| Formula | Functional | Remark | Valence band offset of InAs0.125P0.875 with respect to Hg0.6875Mg0.3125Se [eV] |
|---|---|---|---|
| InP0.875As0.125/Mg0.3125Hg0.6875Se grown on In0.125Ga0.875As(110) | ML-HSE06 with spin–orbit coupling | this method failed a lab check | 0.07 |